Estimates only: a machine-learned model predicted what each named method would give, and no value below is a calculation or measurement. Some random noise has been added.

With ML-predicted r2SCAN, the interface segregation energy for an interface between Au (fcc) and Si(111) containing a single germanium atom replacing Si (remark: an idealized interface) is about -0.1 eV.
ML-predicted r2SCAN predicts the segregation energy (best interface site versus semiconductor bulk, negative values favour pile-up) for an interface between Sc and SiGe(110) containing the nickel interstitial (remark: an idealized interface) to be about -1.3 eV.
As for one antimony atom in place of a host Si atom at the plane of contact between amorphous Hf2La2O7 and Si(100) (remark: an idealized interface; a learned potential made the glass), the segregation energy per atom (most stable interface position minus a position inside the semiconductor) with ML-predicted r2SCAN comes out at 0.3 eV.
Turning to the LuSi/SiGe(100) interface with a single nitrogen interstitial (remark: an idealized interface), the ML-predicted r2SCAN interface segregation energy amounts to -2.27 eV.
Method: ML-predicted r2SCAN; property: segregation energy (best interface site versus semiconductor bulk, negative values favour pile-up); structure: fluorine at an interstitial site at the Li/Ge(100) interface (remark: an idealized interface); value: -1.9 eV.
If you need the minimum segregation energy (interface minus semiconductor interior, at the most favourable site) for magnesium on a host lattice site at the interface of Si(111) with an overlayer of Y2In (relaxed from COD 1539401) (remark: an idealized interface), ML-predicted r2SCAN gives -3.2 eV.
The interfacial segregation energy for substitutional phosphorus at the Si(100) face beneath a layer of Zr5Te4 (remark: an idealized interface), according to ML-predicted r2SCAN, is about -2.34 eV.
